# Values estimated by a neural network for possibly hypothetical materials

* Sr2Gd2NiMnO8 in Cm: ML-r2SCAN+U electron effective mass 1.40 m0
* RbCsGeS₃ in C2/m, monoclinic: ML-r2SCAN+rVV10 electron effective mass 1.32 m0
* Ba₄N₂IBr in R-3m, rhombohedral: ML-r2SCAN+rVV10 electron effective mass 0.59 m0
* NaLiRhF₅ (sodium lithium rhodium fluoride) in C2/c, monoclinic: ML-r2SCAN electron effective mass 2.74 m0